Estimated by a model fitted to DFT

{"formula": "baddeleyite-type HfO₂", "case": "W_Hf-W_Hf pair", "xc": "ML-estimated HSE06 hybrid DFT", "E_bind for Fermi level in the middle of the gap (positive means attraction) [eV]": 0.09}
{"formula": "GaAs", "sg": "F4̄3m", "case": "diffusion of interstitial O, zinc-blende, q = 0", "xc": "surrogate HSE06 hybrid DFT", "migration barrier [eV]": 1.96}
{"formula": "α-quartz SiO2", "sg": "P3221", "case": "Be on Si's site next to Mg on Si's site", "xc": "estimated HSE06 hybrid DFT", "E_bind for Fermi level in the middle of the gap (positive means attraction) [eV]": -0.85}
{"formula": "tetragonal SrTiO3", "sg": "I4/mcm", "case": "Ge on Ti's site next to P on Sr's site", "xc": "ML-predicted HSE06 hybrid DFT", "remark": "shallow levels aren't counted", "ε(3+/+) − Ev [eV]": 1.93}